Values estimated by a neural network.

Crystal; Space group; Theory; Lattice vibrational free energy at 200 K [meV/atom]
In2TeS2; No. 109; ML-r2SCAN+rVV10; -1.7
Zn6In5Cu3Si2Se18; No. 121; ML-r2SCAN meta-GGA; -1.9
DyCuS2; Pnma; ML-r2SCAN meta-GGA; 7.1
ZnRh2Bi4; No. 51; ML-r2SCAN+rVV10; -18.9
YScZrO5; No. 2; ML-r2SCAN meta-GGA; 56.0
Mg2HgS3; No. 43; ML-r2SCAN meta-GGA; 16.3
BaGe6; No. 63; ML-r2SCAN meta-GGA; -4.4
MgCdSeIn; R3m; ML-r2SCAN+rVV10; -12.5
Ba2Au2S3; No. 12; ML-r2SCAN meta-GGA; -11.5
V2BiZnO5; No. 36; ML-r2SCAN meta-GGA; 48.1
ordered YbIn2Se0.5S3.5; No. 66; ML-r2SCAN meta-GGA; 2.6
Fe3Os3Si2; No. 160; ML-r2SCAN meta-GGA; 26.7
BeS; No. 186; ML-r2SCAN meta-GGA; 69.3
TlCo3O4; No. 225; ML-r2SCAN meta-GGA; 38.6
BaGaO2(OH); No. 14; ML-r2SCAN meta-GGA; 85.1
Mg2NiSi; No. 194; ML-r2SCAN meta-GGA; 30.3